Surrogate-model predictions for real and hypothetical materials (not first-principles results)

ML-DFT-r2SCAN run on Y4GeSb2Se [P2/m] finished: first (lowest) plasmon energy = 15 eV
ML-DFT-r2SCAN run on HfMg5Sc6Ni3 [Cm] finished: first (lowest) plasmon energy = 13 eV